Estimates, from a fitted model

For each compound: ML-estimated bulk modulus [GPa]; ML-estimated melting point [kelvin]
GdPt4Al0.75In0.25: 190 1915
Sm3Mg2SbH4O7: 90 1427
TiV1.4Y0.6: 90 1479
La0.0335Ir0.6365Se2: 90 1395
LaCS3: 47 1275
Fe3RhO6: 210 1695
V0.97Sb1.88Se0.12: 90 1281
ZnPbO3: 150 1348
Na4MoN2O2: 46 1045
Sb0.05Tl0.95: 32 521
GdSb0.9Bi0.1O4: 150 1925
Sc2InC: 100 1834
palladium pernitride: 130 1071
Pd2Mo3F: 230 1616
LiSr4(AlN2)3: 100 1739
hafnium monosulfide: 150 2474
Zr2Mn4Br2O11: 80 1637
Ca3Ho2O5Te: 90 2174
MnLiGe: 53 1131
Br7F5: 9 251
Sr3Sm6In10O27: 160 2121
Pt7Mg3O15: 210 1631
Ca2HgCl5: 23 788
Mn(CO)2: 71 1193
Zn36Fe8Ga5: 100 963
BaCsF3: 37 1282
Sc2Rh3: 160 1870
chlorine pentafluoride: 8 163
Cr2NiH4O9: 41 790
LiI0.96P0.04O3: 37 731
ScAlNiO4: 190 2196
MgN: 110 1601